Estimated by a model fitted to DFT

When monoclinic niobium ditelluride (20-1) grown on L12 TmIn3(111) is calculated with ML-predicted r2SCAN+rVV10, the ideal work of separation is 0.92 J/m².
We ran ML-predicted r2SCAN+rVV10 on P63/mmc Mg(0001) on R-3m RbLaO2(0001) (remark: this method failed a lab check: work of separation) and found that its ideal work of separation is 0.24 J/m².